ML estimates for known or invented materials

We ran ML-r²SCAN+rVV10 with HSE06 band edges on interstitial H in AgZnInSe3 (space group Cm) (in the growth that favours it most) (remark: further charges may be stable) and found that its defect formation enthalpy with the Fermi energy at midgap is 1.35 eV.